Surrogate-model predictions (not simulated directly)

Calculations on a (10-2)-oriented surface of Be2 Bi3 K1 O7 (C2/c) with ML-r2SCAN meta-GGA yield an estimated E<sub>gap</sub> at the surface of 3.0 eV. Calculations on a (001)-oriented surface of B1 O6 Sc3 (Pnma) with ML-r2SCAN meta-GGA yield an estimated E<sub>gap</sub> at the surface of 4.2 eV.